Output of a DFT surrogate for materials that may not exist (not calculations).

[ML-DFT-r2SCAN] ZnCa2O3 (space group Immm): r2SCAN-calculated ε_inf = 4.0
[ML-DFT-r2SCAN] Ir2V2Ca (space group I4/mmm): ω_p = 3.1 eV
[ML-r2SCAN+rVV10] Ge2SI2 (space group R-3m): m_e* = 0.27 m0
[ML-DFT-r2SCAN] Al2Ca3As4 (space group C2/c): static relative permittivity = 18
[ML-DFT-r2SCAN] BeSb2Pt4S8 (space group Pbca): static relative permittivity = 17
[ML-r2SCAN+rVV10 with HSE06 band edges] Pb(001)/pseudobrookite-structured Ta3N5(110) stack: n-SBH = 0.3 eV
[ML-r2SCAN with hybrid band edges] amorphous Nb0.8Sc0.2S2.3 on 4H-SiC (remark: a learned potential made the glass; this method failed a lab check): electron barrier from 4H-SiC into Nb0.8Sc0.2S2.3 = 0.3 eV
[ML-r2SCAN+rVV10] Pm-3m ZrRh3(110) on P21/m MoTe2(001) (remark: this method failed a lab check): work of separation per unit area = 2.0 J m-2
[ML-DFT-r2SCAN] Bi3LaO6 (space group C2), (221) face: surface energy per unit area = 0.4 J m-2
[ML-r2SCAN+rVV10 with HSE06 band edges] F-43m GaP(100) on Pm-3m BaSnO3(100): hole barrier from GaP into BaSnO3 = 1.9 eV
[ML-HSE06 + SOC] In0.625Ga0.375As/In0.625Ga0.375As0.875Sb0.125 on InAs(001) (remark: this method failed a lab check): hole barrier from In0.625Ga0.375As into In0.625Ga0.375As0.875Sb0.125 = -0.1 eV
[ML-r2SCAN and r2SCAN+rVV10] FeBa2AsN (space group P21/m): static relative permittivity = 19